These calculated values have been blurred a little, so none is exact

A nearest-neighbor pair of a Cu interstitial and a B_Si substitution in silicon was studied in approximate HSE06, where its binding energy of the neutral pair equals 2.03 eV.

A magnesium atom occupying a silicon site next to a silicon vacancy in 4H-SiC was studied in approximate HSE06 (remark: Mg_Si–v_Si(-1) can rearrange into a lower defect; the host may rearrange around Mg_Si–v_Si(-1); Mg_Si–v_Si can rearrange into a lower defect; v_Si can rearrange into a lower defect), where its energy lowering upon pairing, Mg_Si(-1) + v_Si(0) → Mg_Si–v_Si(-1) equals 0.65 eV.

The first-neighbour pair formed by one Cl atom in place of a host Te atom and substitutional Cl on the Te site in cubic CdTe was studied in approximate HSE06 (remark: the host may rearrange around Cl_Te–Cl_Te(0)), where its pair binding energy (Cl_Te(+1) + Cl_Te(+1) + 2 e⁻ → Cl_Te–Cl_Te(0)) equals 0.51 eV.

Within approximate HSE06, the H_i-H_i pair in theta-Al2O3 is found to have a binding energy for all-neutral constituents of 3.4 eV.